Properties predicted by machine learning for real and hypothetical materials (not first-principles results)

tetragonal Fe2 Li1 Rh4 Zn1 (P4/mmm), (112) slab by ML-r2SCAN => surface energy per unit area 2.1 J m-2
Sr3WS4O6 (P-3m1), (11-20) surface by ML-r2SCAN => ionization potential 4.4 eV
monoclinic As3 Ga1 Sb4 (Pm) by ML-r2SCAN+rVV10 => estimated band gap E$_{g}$ 0.0 eV
amorphous SiO$_{2}$/HfO$_{2}$ with a mixed-oxide dipole layer (75% W, 25% Bi) by ML-r2SCAN (remark: a learned potential made the glass; this method failed a lab check; the HfO2 is largely crystalline) => threshold-voltage change (ΔV$_{TH}$) -0.40 V
Ni$_{3}$Sb/diamond(110) stack by ML-r2SCAN => interfacial energy σ 3.8 J m-2
hexagonal Co1 La1 (P6$_{3}$/mmc) by ML-r2SCAN => B$_{0}$ 51 GPa
orthorhombic Be1 Ga1 Hg1 S4 Zn1 (P222$_{1}$), P$_{\mathrm{S}}$ by an ML model of the study of a defect (r2SCAN+rVV10, against HSE06's band edges) (remark: further charges may be stable) => E$_{form}$ (mid-gap Fermi level, growth conditions favoring the defect) 0.8 eV
a-Zn$_{0.6}$Ti$_{0.4}$O$_{1.02}$N$_{0.25}$/GaN by ML-r2SCAN with hybrid band edges (remark: a learned potential made the glass; this method failed a lab check) => conduction band offset (CBO, Zn$_{0.6}$Ti$_{0.4}$O$_{1.02}$N$_{0.25}$ relative to GaN) 0.6 eV